Estimates, from a fitted model

# ML-estimated enthalpy of formation [eV atom⁻¹]
Si₃B₅ -0.11
Ba₂LiO₄ (Fd3̄m, no. 227) -2.3
KTaSe₃ -1.1
TeBr₂ -0.32
Cl₆CuPd (P1̄, no. 2) -0.54
ErBrO -3.3
AuLi (Pm3̄m, no. 221) -0.48
GdRbCs₂Cl₆ -2.5